# Machine-learning estimates (not first-principles results)

Calculations on a Se vacancy defect in Na2CdSnPt6SeS9 [P-1] with ML-DD-RSH-CAM (remark: further charges may be stable) yield a transition level ε(0/-) measured from the VBM of 1.34 eV.